Machine-learning estimates, not calculations

P63/mmc Cr2AlC(0001) on I4/m Nb21S8(110) by ML-predicted r2SCAN+rVV10 => ideal work of separation 4.51 J/m²
Fd-3m ZrMo2(100) on Pnma PtSi(100) by ML-predicted r2SCAN+rVV10 => ideal work of separation 4.3 J/m²
V3Si (100) (Pm-3n) on a PdSi (101) (Pnma) substrate by ML-predicted r2SCAN+rVV10 => ideal work of separation 3.5 J/m²
Pm-3m ZrRu(100) on P4/mbm Hf3Ge2(111) by ML-predicted r2SCAN+rVV10 => ideal work of separation 4.89 J/m²
Ir (111) on a PbO (001) substrate by ML-predicted r2SCAN+rVV10 (remark: this method failed a lab check: a work of adhesion's change between two substrates) => ideal work of separation 1.17 J/m²
Na3OCl (110) (Pm-3m) on a Li2Te (110) (Fm-3m) substrate by ML-predicted r2SCAN+rVV10 => ideal work of separation 0.77 J/m²
P-421c Pd4Se(100) on C2/m Al2O3(100) by ML-predicted r2SCAN+rVV10 (remark: this method failed a lab check: work of separation) => ideal work of separation 0.93 J/m²
Immm Sr2PdO3(001) on P-3m1 SrMg2As2(0001) by ML-predicted r2SCAN+rVV10 => ideal work of separation 1.18 J/m²